All results below come from a machine-learned surrogate that estimates what the named method would give; none is a calculation or measurement. Some random noise has been added.

What does ML-estimated r2SCAN give for the relaxed separation work (lower of the values for leaving the impurity on the film or on the substrate) of Ag(001)/TiN(001) (rock salt type) with chlorine at an areal density of 6.2 nm^-2 between film and substrate (remark: not checked against measurements)? 0.42 J/m².
Turning to the hydrogen interstitial at the buried interface of Ag (fcc)-covered Ge(111) (remark: an idealized interface), the ML-estimated r2SCAN segregation energy amounts to about -1.0 eV.
The ML-estimated HSE06 functional places the incremental binding energy (separate cluster and interstitial minus the combined complex, all neutral) for zinc at an interstitial site trapped by a vacancy with one Se on neighbouring lattice sites in α-germanium at 4.3 eV.
The table lists the ML-estimated HSE06 association energy for neutral pair from neutral constituents (energy cost of separating the pair) for an Au–B defect pair (Auᵢ–Bᵢ) in monoclinic ZrO₂ as 1.74 eV.
ML-estimated HSE06 | the vacancy-dopant cluster SeBe3V in diamond cubic silicon | full dissociation energy (cost of separating the cluster into a vacancy and individual dopants, all neutral) | 7.69 eV
Here the solute segregation energy (energy with the dopant at its preferred interface site less that with it in the semiconductor) for LaGe (relaxed from COD 7222537) on Si(110) with interstitial scandium at the interface (remark: an idealized interface) is given by ML-estimated r2SCAN as -2.29 eV.
In the ML-estimated HSE06 description of the Mo–Ba complex (Mo(i)–Ba(B)) in c-boron nitride, the Eb (isolated defects minus complex) for neutral pair from neutral constituents is 5.99 eV.
With ML-estimated r²SCAN+rVV10, the relaxed separation work for Fe(110)/Zr-terminated ZrB2(0001) (aluminium diboride type) with fluorine at a dose of 5.8e14 cm^-2 between film and substrate (remark: this method has passed no lab check, and failed one on pairs that react) is about 1.6 J/m².
Modelling the Na_i defect held at a complex of one vacancy and two Mg on adjoining lattice sites in diamond-cubic Ge (No. 227) with ML-estimated HSE06, one finds that the interstitial binding energy (relative to the existing neutral cluster and a distant neutral interstitial, positive if bound) is 1.60 eV.
